# Neural-network predictions for materials that may not exist (not simulated directly)

| formula | space group | system | functional | remark | charge-state transition level (+1/0) referenced to the VBM [eV] |
|---|---|---|---|---|---|
| MgZrN2 | R-3m | interstitial H | ML-HSE06 | further charges may be stable | 2.03 |
| GeInO$_{3}$ | P$\bar{3}$1m | hydrogen at an interstitial site | ML-DD-RSH-CAM | further charges may be stable | 4.01 |